CaRh2O4 (Fd-3m) by ML-r2SCAN -> ionic dielectric constant 3.94
V6ZnGa5 (Cmmm, no. 65) by ML-r2SCAN -> charge-current spin polarization Pj 3 %
Zr6CuSb (Pm-3, no. 200) by ML-r2SCAN -> universal anisotropy factor AU 0.247
CaGaReO6 (P-31c, no. 163), at T = 300 K by ML-r2SCAN -> Cv-weighted anharmonic phonon linewidth as % of frequency 3.02